Machine-learning estimates, not calculations

compound  method  ideal work of separation [J m-2]
film of P6<sub>3</sub>/mmc Mo<sub>2</sub>GaC(0001) on Cmcm Pd<sub>3</sub>Te<sub>2</sub>(010)  ML-r2SCAN+rVV10  3.44